Estimated by a model fitted to DFT

estimated HSE06 gives a single Al atom replacing Mo in the first coordination shell of F substituting for S in bulk 2H-MoS2 (remark: shallow levels aren't counted) a thermodynamic charge transition level (0/-1) from the valence band of 0 eV.
ML-estimated HSE06 gives As on O's site next to S on O's site in beta-Ga2O3 (remark: shallow levels aren't counted) a (+5/+3) level measured from the valence band maximum of 1.05 eV.